Estimated by a model fitted to DFT

Compound	Symmetry	Case	Functional	Remark	Result
4H-SiC	-	vacancy on the silicon sublattice adjacent to an interstitial cobalt atom (V_Si–Coᵢ)	estimated hybrid DFT (HSE06)	-	binding energy E_b for (V_Si-Coᵢ)⁺ from V_Si⁰ + Coᵢ⁺ (positive if bound) 3.02 eV
bixbyite In2O3	Ia-3	Re on In's site next to Zr on In's site	ML-estimated hybrid DFT (HSE06)	shallow levels aren't counted	(4+/5+) thermodynamic transition level above the valence band edge 0.96 eV
α-Al₂O₃	-	lanthanum at the aluminum position adjacent to phosphorus at the aluminum position (La_Al–P_Al)	ML-predicted hybrid DFT (HSE06)	shallow levels aren't counted	(2-/0) thermodynamic transition level below the conduction band edge 2.08 eV
AlN	-	arsenic at the aluminum position adjacent to tantalum at the aluminum position (As_Al–Ta_Al)	ML-predicted hybrid DFT (HSE06)	shallow levels aren't counted	(0/+) thermodynamic transition level below the conduction band edge 1.59 eV
wurtzite GaN	P63mc	Br on N's site next to Ge on Ga's site	ML-estimated hybrid DFT (HSE06)	shallow levels aren't counted	(+/3+) thermodynamic transition level above the valence band edge 2.12 eV
alpha-quartz SiO₂	-	strontium at the silicon position adjacent to a vacancy on the silicon sublattice (Sr_Si–V_Si)	ML-hybrid DFT (HSE06)	shallow levels aren't counted	(0/+) thermodynamic transition level below the conduction band edge 6.51 eV
tetragonal ZrO₂	P4₂/nmc, tetragonal	Cuᵢ diffusion, q = 0	ML-predicted DFT (r2SCAN)	-	migration barrier 1.5 eV
rhombohedral AlLaO₃	R-3c, rhombohedral	Feᵢ diffusion, q = +1	ML-estimated hybrid DFT (HSE06)	-	migration barrier 1.12 eV
h-BN	-	silicon at the boron position adjacent to tungsten at the boron position (Si_B–W_B)	ML-hybrid DFT (HSE06)	shallow levels aren't counted	(3+/4+) thermodynamic transition level above the valence band edge 0.03 eV
GaP	-	arsenic at the phosphorus position adjacent to selenium at the phosphorus position (As_P–Se_P)	ML-hybrid DFT (HSE06)	-	binding energy E_b for (As_P-Se_P)⁺ from As_P⁰ + Se_P⁺ (positive if bound) -0.04 eV
Si	-	substitutional sulfur adjacent to an interstitial sodium atom (S_Si–Naᵢ)	ML-estimated hybrid DFT (HSE06)	-	binding energy E_b for neutral pair from neutral constituents (positive if bound) 0.78 eV
monoclinic HfO₂	P2₁/c, monoclinic	yttrium at the hafnium position adjacent to an interstitial nitrogen atom (Y_Hf–Nᵢ)	ML-estimated hybrid DFT (HSE06)	-	binding energy E_b for (Y_Hf-Nᵢ)⁻ from Y_Hf⁻ + Nᵢ⁰ (positive if bound) 0.25 eV